Surrogate-model predictions

NaCl-type TbTe(100) with a C15 LuIr2(111) overlayer | ML-predicted r2SCAN+rVV10 | work of separation W_sep: 2.28 J/m^2